compound, symmetry, theory, transverse acoustic velocity [km/s]
Pt4AgAu, No. 123, ML-DFT (r2SCAN), 1.6
Zn2Cr2Cu2Bi4Pd, No. 166, ML-DFT (r2SCAN), 1.7
GdFeCo8SiSn, No. 38, ML-DFT (r2SCAN), 2.6
ZrCoPtIn, F-43m, ML-DFT (r2SCAN), 2.5
Y2Cu6Si3, No. 189, ML-DFT (r2SCAN), 2.9
Co3Sr3Ni4N4, No. 71, ML-DFT (r2SCAN), 3.0
Fe3MoO6, No. 166, ML-DFT (r2SCAN), 3.5
Ca4SnTe5, P-3m1, ML-DFT (r2SCAN), 2.3
Rb3Zn2PdF9, No. 164, ML-DFT (r2SCAN), 2.6
Ba3Mn4In2Si2O13, No. 143, ML-DFT (r2SCAN), 2.7
Y4Hf3TiCu10, No. 1, ML-DFT (r2SCAN), 2.1
ScIn2Ga3O9, P63cm, ML-DFT (r2SCAN), 3.6